Machine-learning estimates, not calculations

We ran ML-predicted HSE on the Ti–Lu complex (Ti<sub>Hf</sub>–Lu<sub>Hf</sub>) in orthorhombic hafnium oxide (HfO<sub>2</sub>) in Pca2<sub>1</sub>, no. 29 and found that its association energy for neutral defects (energy released on pairing) is 0.24 eV.